# A fitted model's guesses for real and hypothetical materials

Formula & Symmetry & Functional & Electronic DOS at the Fermi energy [per eV per atom] \\
\hline
ordered CaCu$_4$Zn$_{1.5}$Mg$_{0.5}$ & No. 21 & ML-r²SCAN & 0.37 \\
In$_6$GaBi$_2$ & No. 38 & ML-r²SCAN+rVV10 & 0.42 \\
La7Sc2Zn11Pd & C2/m & ML-r²SCAN & 0.7 \\
Hf$_2$MnRe & No. 225 & ML-r²SCAN & 0.9 \\
YMg$_2$Rh$_9$ & No. 166 & ML-r²SCAN & 1.0 \\
Y$_{15}$CoAg$_3$Pd$_4$ & No. 11 & ML-r²SCAN & 0.9 \\
HfMg3 & Cmcm & ML-r²SCAN & 0.52 \\
MoFe$_2$Al$_5$ & No. 139 & ML-r²SCAN & 0.41 \\
ScPdZnGa & F-43m & ML-r²SCAN & 0.37 \\
Hf6MoAl5 & Cmmm & ML-r²SCAN & 0.60 \\
Y$_4$AlSi & No. 160 & ML-r²SCAN & 0.62 \\
Y$_5$Cu$_8$Pd$_2$Pt$_2$ & No. 139 & ML-r²SCAN & 0.42 \\
Co$_2$B$_2$Ga & No. 166 & ML-r²SCAN & 0.37 \\
Ag$_2$AlB$_2$ & No. 127 & ML-r²SCAN & 0.20 \\
Y28Hf2As7S14N8 & P1 & ML-r²SCAN & 0.30 \\
Al$_7$V$_{24}$Ga$_2$ & No. 6 & ML-r²SCAN & 0.8 \\
La$_9$NiSn$_2$Pt$_2$Rh$_2$ & No. 12 & ML-r²SCAN & 0.63 \\
Au$_6$Zn$_2$Sn & No. 12 & ML-r²SCAN & 0.28 \\
NiIr$_5$O$_8$ & No. 216 & ML-r²SCAN & 0.53 \\
La$_2$GaGe$_2$ & No. 12 & ML-r²SCAN & 0.25 \\
Ca5SnBiTe & I4/mcm & ML-r²SCAN & 0.14 \\
MnAlInAu6 & Cmm2 & ML-r²SCAN & 0.28 \\
TaGd2Pt4 & C2/m & ML-r²SCAN & 0.45 \\
BaMg$_6$Au$_6$ & No. 71 & ML-r²SCAN & 0.38 \\
Zr2Ir3Co3 & Pmmm & ML-r²SCAN & 0.69 \\
LuRhBiO$_6$ & No. 163 & ML-r²SCAN & 0.27 \\
Sr$_2$CaZr$_{10}$Ti$_{10}$N & No. 160 & ML-r²SCAN & 0.8 \\
Ti7Zn3SiSn7Pd17 & P4/mmm & ML-r²SCAN & 0.51 \\
NaTi$_4$SiN$_3$ & No. 63 & ML-r²SCAN & 0.41 \\
BaBiN$_{10}$ & No. 47 & ML-r²SCAN & 0.18 \\
Sc$_2$SiSe & No. 123 & ML-r²SCAN & 0.20 \\
Sr$_8$Al$_{13}$Ag$_{18}$Pt$_{12}$Au$_3$ & No. 1 & ML-r²SCAN & 0.35 \\